## a-La19.4Si14.3Ti2.9O63.4
ML-r2SCAN meta-GGA results
remark: a learned potential made the glass
form. energy: -3.42 eV atom⁻¹

## P63/mmc Zr(0001) on Fm-3m GeTe(100)
ML-r2SCAN+rVV10 with HSE06 band edges results
remark: this method failed a lab check
n-SBH: 0.31 eV